Machine-learning estimates, not calculations

alpha-quartz GeO2 (P3121), N on O's site next to interstitial vanadium (V, which isn't a vacancy) | ML-estimated DFT-HSE06 (remark: shallow levels aren't counted) | trap level E_t − E_v (2+/+) 1.73 eV
anatase TiO2 (I41/amd), nearest-neighbor pair of silicon in place of one titanium atom and a nitrogen atom occupying an oxygen site | ML-predicted HSE06 (remark: shallow levels aren't counted) | +5/-1 level, VBM-referenced 2.3 eV
α-quartz SiO2 (P3221), Nb_Si-Re_Si pair | ML-estimated HSE06 (remark: shallow levels aren't counted) | transition level above valence band (0/-1) 5.87 eV
hafnon, HfSiO4, first-neighbour pair formed by Si substituting for Hf and the Mg_Hf substitutional defect | ML-estimated HSE06 (remark: shallow levels aren't counted) | -1/-2 level, VBM-referenced 1.41 eV